Estimates from a network trained on simulations for real and hypothetical materials:

We ran ML-r2SCAN meta-GGA on Ga2 Tl1 Y2 in P4/mbm and found that its transverse elastic wave velocity v_t is 2.45 km s⁻¹. We ran ML-HSE06 hybrid DFT on a Sr-site vacancy (VSr) in B4 O11 Sc2 Sr2 in C2/c (remark: further charges may be stable) and found that its (0/1−) thermodynamic transition level below the conduction band edge is 4.87 eV. When Ba2 Mo1 O6 Te1 in I4/mmm (at a temperature of 300 K) is calculated with ML-r2SCAN+U, the lattice thermal diffusivity α_L is 1.38 mm²/s. We ran ML-r2SCAN meta-GGA on La24Ga3CoBi6Pt15 in C2/m and found that its C33 is 94 GPa. When LaY2Cr2Si3 in P-43m is calculated with ML-r2SCAN meta-GGA, the E-modulus is 119 GPa. When Al1 La2 Sc2 Sm1 Y6 in P-62m is calculated with ML-r2SCAN meta-GGA, the Debye velocity is 2.48 km s⁻¹. We ran ML-r2SCAN+rVV10 on Ag3 Ge10 S2 Sb3 Se24 in P-1 and found that its Debye velocity is 1.70 km s⁻¹. When Nd4CuNiRh2O12 in Cm is calculated with ML-r2SCAN meta-GGA, the spectral reflectance R(λ) at 450 nm is 20.8 %. We ran ML-r2SCAN meta-GGA on Sc2PtSn2 in C2/m and found that its absorptive part ε_2 of the complex permittivity for 633 nm light is 18.7. We ran ML-r2SCAN meta-GGA on In2 La6 S1 in Fm-3m and found that its cell volume per atom is 32.8 Å3/atom. When Sn1 Ta2 in Pnma is calculated with ML-r2SCAN meta-GGA, the smallest principal plasma frequency is 2.80 eV. We ran ML-r2SCAN+rVV10 on cubic Ca3BiN(110) with a high-temperature BaGeO3(001) overlayer and found that its interfacial dipole shift is -0.43 eV. When Co3 Rh2 Ti3 Y5 Zn1 in I4/mmm is calculated with ML-r2SCAN meta-GGA, the CIELAB lightness L* is 77.5. We ran ML-r2SCAN+rVV10 with HSE06 band edges on the H interstitial (H_{i}) in La1 Se3 Ti1 in Pnma (growth conditions giving the lowest defect formation energy) (remark: further charges may be stable) and found that its defect formation energy of the +1 charge state for E_F at the valence band edge is 1.02 eV. We ran ML-r2SCAN meta-GGA on Ni1 Ru1 Si2 Sr1 in I-4m2 and found that its C33 is 93 GPa. We ran ML-r2SCAN meta-GGA on Li3TaO4 in Pmn21 and found that its electron polaron effective mass is 0.96 m_e. We ran ML-r2SCAN+rVV10 on Ba2 Mn1 Pd3 Sb4 in C2/m and found that its ħω of the lowest plasmon is 12.2 eV. We ran ML-r2SCAN meta-GGA on Hf2Zn5B2Ge in P-3m1 and found that its spectral reflectance R(λ) at 450 nm is 54.2 %. We ran ML-r2SCAN meta-GGA on La1 Mg1 Pt6 in Fmmm and found that its solar absorptance α_s (opaque) is 37.2 %. When sulvanite-type Cu3VSe4(110) grown on cubic ScNiBi(110) is calculated with ML-r2SCAN+rVV10 with HSE06 band edges, the CBO (Cu3VSe4 relative to ScNiBi) is 0.27 eV. We ran ML-r2SCAN+rVV10 on cubic ZrN(100) with a GdFeO3-type SrRuO3(100) overlayer and found that its shortest nearest-neighbor distance across the interface is 1.95 angstrom. When Ga1 Mo1 Sn3 in Pmmn is calculated with ML-r2SCAN meta-GGA, the Q_LSP (−ε′/ε″) at 633 nm is 0.00. We ran ML-r2SCAN meta-GGA on Ir5 Mn1 Sc6 in Immm and found that its Debye temperature T_D is 330 K. When Cu1 Sb4 Y2 in P4/nmm is calculated with ML-r2SCAN meta-GGA, the minimum unscreened plasma energy over polarizations is 2.06 eV.